Estimates for ideal, clean interfaces

- R32 Ni3S2(10-11) on Pnma PtSi(100): ML-estimated r2SCAN+rVV10 work of separation (WoS) 1.6 J/m2
- tetragonal BaSe$_3$(101) with a tetragonal NbPd$_3$(101) overlayer: ML-estimated r2SCAN+rVV10 (remark: this method failed a lab check: work of separation) work of separation (WoS) 3.1 J/m2
- orthorhombic Rb$_2$ZnCl$_4$(010) with a cubic TiW(110) [bcc (110)] overlayer: ML-estimated r2SCAN+rVV10 (remark: this method failed a lab check: work of separation) work of separation (WoS) 0.7 J/m2
- orthorhombic ZnAs(010) with a cubic Ca(110) overlayer: ML-estimated r2SCAN+rVV10 (remark: this method failed a lab check: work of separation) work of separation (WoS) 2.4 J/m2
- cubic ZrB$_{12}$(110) with a W(110) [Im$\bar{3}$m] overlayer: ML-estimated r2SCAN+rVV10 work of separation (WoS) 5.5 J/m2
- cubic NaI(100) with a cubic TiW(100) [bcc (100)] overlayer: ML-estimated r2SCAN+rVV10 (remark: this method failed a lab check: work of separation) work of separation (WoS) 0.7 J/m2
- Fd-3m YNi2(100) on I-42m Cu2WS4(001): ML-estimated r2SCAN+rVV10 (remark: this method failed a lab check: work of separation) work of separation (WoS) 1.5 J/m2
- Pm-3m FeNi3(100) on Fm-3m YB12(100): ML-estimated r2SCAN+rVV10 work of separation (WoS) 4.9 J/m2
- hexagonal GaN(0001)B with a hexagonal WSe$_2$(0001) overlayer: ML-estimated r2SCAN+rVV10 work of separation (WoS) 0.5 J/m2
- cubic FeCo(110) with a cubic YP(100) overlayer: ML-estimated r2SCAN+rVV10 work of separation (WoS) 2.4 J/m2
- tetragonal CaWO$_4$(001) with an orthorhombic MgTi$_2$O$_5$(110) overlayer: ML-estimated r2SCAN+rVV10 work of separation (WoS) 1 J/m2
- orthorhombic RuAs$_2$(101) with a cubic Al(100) overlayer: ML-estimated r2SCAN+rVV10 (remark: this method failed a lab check: work of separation) work of separation (WoS) 2.3 J/m2